Estimates, from a fitted model

ML-estimated band-gap energy [electron volts]:
Cs2InAgF6 = 4.6
Sr2TaBiO6 = 3.0
FeSiP = 0.50
AgBr4 = 1.5
BaEuF4 = 3.8
PbSeCl = 1.8
Ba2.7Sr0.3Bi2TeO9 (P-3c1, no. 165) = 2.4
K2TiCu2Se4 = 1.7
CsDyGeSe4 (P212121, no. 19) = 2.2
Zn0.9991In0.0009Se = 2.7
Gd0.75Tm0.25Fe4P12 = 0.20
Li4O3 = 4.3
Ba0.97P0.03O2 (I41/amd, no. 141) = 3.4
Y3BS3O3 = 2.7
Li0.9Cu0.1SbTe2 = 0.48
Na3NbS4 = 3.0
ordered MgTe0.5Se0.5 = 3.5
Ga1.8Sn0.2O3 = 4.8
NaAs(PS3)2 = 2.5
As2Se0.02Te2.98 = 0.66
CaF1.3Cl0.7 (Fm-3m) = 8.6
Al1.8Ga0.2GeSe (I-42d, no. 122) = 1.7
Li0.5Si0.1Ge0.9Pb1.75S4 = 2.1
La0.49Ca1.51CoO4 = 1.2
Ba2As0.2Sb1.8S5 = 1.9
CsScS2 (P21/c) = 3.2
Ru0.1Ti0.9Te3O8 = 2.7
In6FeCuTe11 = 0.73
RbTaS4Pb = 1.7
Lu0.61Nd0.39PO4 (I41/amd, no. 141) = 8.1
Sr2SnSe2S2 = 2.2
SrGa4Sn5O13 = 3.0